Estimates for ideal, clean interfaces

We ran ML-r²SCAN+rVV10 on Pd(111) in contact with La2SiO5(−101) (remark: this method failed a lab check: a work of adhesion's change between two substrates) and found that its work of interfacial separation per unit area is 1.22 J m-2.
When defect chalcopyrite ZnAl2Te4(100) with a cubic VN(100) overlayer is calculated with ML-r²SCAN+rVV10 (remark: this method failed a lab check: work of separation), the interface separation energy is 0.38 J m-2.
When P63/mmc Nb2GaC(0001) on Fm-3m Al(100) is calculated with ML-r²SCAN+rVV10, the interface separation energy is 4.08 J m-2.
We ran ML-r²SCAN+rVV10 on Pnma Pd3B(110) on P42/mnm SnO2(100) (remark: this method failed a lab check: work of separation) and found that its interface separation energy is 1.83 J m-2.
When fcc Cu(111) with a L21 Co2MnAl(100) overlayer is calculated with ML-r²SCAN+rVV10, the interface separation energy is 3.4 J m-2.
We ran ML-r²SCAN+rVV10 on AgMg(110) on Y2O3(110) (bixbyite structure) (remark: this method failed a lab check: a work of adhesion's change between two substrates) and found that its work of interfacial separation per unit area is 1.41 J m-2.
We ran ML-r²SCAN+rVV10 on perovskite LaRhO3(001) with an orthorhombic CaZrO3(100) overlayer and found that its interface separation energy is 3.03 J m-2.
We ran ML-r²SCAN+rVV10 on I4/mcm Hf2Ge(211) on Fm-3m TiN(100) and found that its interface separation energy is 2.27 J m-2.
When C15 ZrW2(100) with a hexagonal Be(0001) overlayer is calculated with ML-r²SCAN+rVV10, the interface separation energy is 4.13 J m-2.
When Fm-3m La(111) on Pm-3m LaZn(100) is calculated with ML-r²SCAN+rVV10, the interface separation energy is 2.05 J m-2.
We ran ML-r²SCAN+rVV10 on P4/mbm V3B2(100) on P63/mmc Pt2B(0001) and found that its interface separation energy is 4.69 J m-2.
We ran ML-r²SCAN+rVV10 on fcc Pb(100) with an orthorhombic ScSi(111) overlayer and found that its interface separation energy is 1.17 J m-2.
When P63/mmc Ti(0001) on Pnma SrRuO3(100) is calculated with ML-r²SCAN+rVV10, the interface separation energy is 4.65 J m-2.
When cubic C(100) with an antifluorite Ir2P(100) overlayer is calculated with ML-r²SCAN+rVV10 (remark: this method failed a lab check: work of separation), the interface separation energy is 6.55 J m-2.
When Sc(0001) in contact with Sc2Si2O7(110) is calculated with ML-r²SCAN+rVV10 (remark: this method failed a lab check: a work of adhesion's change between two substrates), the work of interfacial separation per unit area is 1.59 J m-2.
We ran ML-r²SCAN+rVV10 on orthorhombic SnS(100) with a β′-TaRu(101) overlayer (remark: this method failed a lab check: work of separation) and found that its interface separation energy is 1.99 J m-2.
We ran ML-r²SCAN+rVV10 on hexagonal MnSb(10-10) with a tetragonal Hf3Si2(110) overlayer and found that its interface separation energy is 2.86 J m-2.
We ran ML-r²SCAN+rVV10 on tetragonal Zr2Ni(110) with a cubic Pd13Te3(111) overlayer and found that its interface separation energy is 4.52 J m-2.
When monoclinic Ir4Si5(001) with a hexagonal YB2(10-11) overlayer is calculated with ML-r²SCAN+rVV10, the interface separation energy is 3.2 J m-2.
We ran ML-r²SCAN+rVV10 on sodalite-type Ca4Al6O13(100) with a rock-salt ThSe(100) overlayer (remark: this method failed a lab check: work of separation) and found that its interface separation energy is 1.33 J m-2.
We ran ML-r²SCAN+rVV10 on La(111) in contact with SnO2(110) (remark: this method failed a lab check: a work of adhesion's change between two substrates) and found that its work of interfacial separation per unit area is 3.16 J m-2.
When rhombohedral PrAlO3(01-12) with a rhombohedral Bi2GeTe4(0001) overlayer is calculated with ML-r²SCAN+rVV10, the interface separation energy is 0.58 J m-2.
When δ-Ni2Si(001) with a delafossite PtCoO2(0001) overlayer is calculated with ML-r²SCAN+rVV10, the interface separation energy is 5.74 J m-2.
When cubic LaMg2(111) with a hexagonal Ta3AlC2(0001) overlayer is calculated with ML-r²SCAN+rVV10, the interface separation energy is 3.26 J m-2.